Estimates for ideal, clean interfaces

P2<sub>1</sub>/m ZrSe<sub>3</sub>(001) covered by Pm-3m NbIr<sub>3</sub>(100) | surrogate r²SCAN+rVV10 (remark: this method failed a lab check: work of separation) | separation work 2.33 J m-2
P63/mmc Ti(10-10) on Cmcm NbB(111) | surrogate r²SCAN+rVV10 | separation work 4.86 J m-2
Pnma SrSnO3(010) on P3121 Te(10-10) | surrogate r²SCAN+rVV10 | separation work 0.61 J m-2
Fm-3m Ir(110) on Fm-3m RbF(100) | surrogate r²SCAN+rVV10 (remark: this method failed a lab check: work of separation) | separation work 0.71 J m-2
Ba(110)/NiGe(011) (MnP structure) | surrogate r²SCAN+rVV10 (remark: this method has passed no lab check, and failed one on pairs that react) | ideal work of separation (W<sub>sep</sub>) 2.09 J m-2
P-6m2 ZrTe(10-11) covered by Pnma PtSi(011) | surrogate r²SCAN+rVV10 | separation work 2.47 J m-2
Fm-3m Co<sub>2</sub>FeAl(110) covered by P6<sub>3</sub>/mmc Co(10-10) | surrogate r²SCAN+rVV10 | separation work 4.52 J m-2
Fm-3m PbSe(111) covered by Imm2 Cu<sub>2</sub>GeTe<sub>3</sub>(101) | surrogate r²SCAN+rVV10 (remark: this method failed a lab check: work of separation) | separation work 0.44 J m-2
I4<sub>1</sub>md NbP(001) covered by P4<sub>1</sub>32 Mo<sub>3</sub>Al<sub>2</sub>C(100) | surrogate r²SCAN+rVV10 | separation work 4.51 J m-2
Ru(0001)/TiSi(001) (FeB structure) | surrogate r²SCAN+rVV10 (remark: this method has passed no lab check, and failed one on pairs that react) | ideal work of separation (W<sub>sep</sub>) 4.63 J m-2
F-43m TiNiSn(100) covered by I4<sub>1</sub>/amd ThCl<sub>4</sub>(001) | surrogate r²SCAN+rVV10 | separation work 0.81 J m-2
Fm-3m Ir2P(110) on Pm-3m TmIn3(100) | surrogate r²SCAN+rVV10 | separation work 3.06 J m-2
Pna2<sub>1</sub> BeSiN<sub>2</sub>(100) covered by Cmcm KCuO<sub>2</sub>(010) | surrogate r²SCAN+rVV10 | separation work 0.49 J m-2
R-3m Bi(01-15) on P63/mmc Ti2InN(0001) | surrogate r²SCAN+rVV10 | separation work 2.39 J m-2
I4<sub>1</sub>md NbP(101) covered by Fm-3m ZrN(100) | surrogate r²SCAN+rVV10 | separation work 2.21 J m-2
Ag(001)/CaSnO<sub>3</sub>(001) (orthorhombic perovskite structure) | surrogate r²SCAN+rVV10 (remark: this method failed a lab check: a work of adhesion's change between two substrates) | ideal work of separation (W<sub>sep</sub>) 1.04 J m-2
Pm-3m LaCd(100) covered by C2/m Nb<sub>6</sub>C<sub>5</sub>(021) | surrogate r²SCAN+rVV10 | separation work 3.07 J m-2
Ir(001) on BaO-ended BaSnO3(001) (cubic perovskite structure) | surrogate r²SCAN+rVV10 (remark: this method failed a lab check: a work of adhesion's change between two substrates) | ideal work of separation (W<sub>sep</sub>) 1.02 J m-2
R-3m MgCN<sub>2</sub>(01-12) covered by Fm-3m Cu(100) | surrogate r²SCAN+rVV10 (remark: this method failed a lab check: work of separation) | separation work 0.81 J m-2
P4/mmm TiAlN<sub>2</sub>(001) [rock salt (100)] covered by P4/mmm NbRu(111) | surrogate r²SCAN+rVV10 | separation work 3.4 J m-2
I-4 InPS<sub>4</sub>(100) covered by Fddd SrN<sub>6</sub>(001) | surrogate r²SCAN+rVV10 | separation work 0.22 J m-2
Fm-3m ScSe(100) on Pm-3m PdCu3(111) | surrogate r²SCAN+rVV10 | separation work 1.91 J m-2
P-3m1 MgI<sub>2</sub>(0001) covered by P4<sub>1</sub>32 Ta<sub>3</sub>Al<sub>2</sub>C(100) | surrogate r²SCAN+rVV10 (remark: this method failed a lab check: work of separation) | separation work 0.39 J m-2
P-6m2 InSe(0001) covered by P2<sub>1</sub> Te<sub>2</sub>O<sub>5</sub>(100) | surrogate r²SCAN+rVV10 | separation work 0.31 J m-2
P4<sub>2</sub>/mnm SnO<sub>2</sub>(101) covered by Pm-3m ScRh<sub>3</sub>(111) | surrogate r²SCAN+rVV10 (remark: this method failed a lab check: work of separation) | separation work 2.78 J m-2
Pna2<sub>1</sub> MgSiN<sub>2</sub>(100) covered by P6/mmm YCu<sub>5</sub>(10-10) | surrogate r²SCAN+rVV10 (remark: this method failed a lab check: work of separation) | separation work 2.66 J m-2
P2<sub>1</sub>/c MoO<sub>2</sub>(100) covered by Pm-3m CuAu<sub>3</sub>(111) | surrogate r²SCAN+rVV10 | separation work 1.44 J m-2
P6/mmm SrAg<sub>5</sub>(10-10) covered by P6<sub>3</sub>/mmc Ti<sub>3</sub>Al(10-10) | surrogate r²SCAN+rVV10 | separation work 2.76 J m-2
Fd-3m LaRh<sub>2</sub>(111) covered by Fddd TiSi<sub>2</sub>(001) | surrogate r²SCAN+rVV10 | separation work 3.02 J m-2
P-4m2 HgCdTe<sub>2</sub>(100) [zincblende (110)] covered by Fm-3m CdO(100) | surrogate r²SCAN+rVV10 | separation work 0.53 J m-2
Pm-3m PdCu3(111) on Cmce Ga(001) | surrogate r²SCAN+rVV10 | separation work 2.61 J m-2
Pm-3m ZrRu(110) on I-42d CuInSe2(101) | surrogate r²SCAN+rVV10 (remark: this method failed a lab check: work of separation) | separation work 2.29 J m-2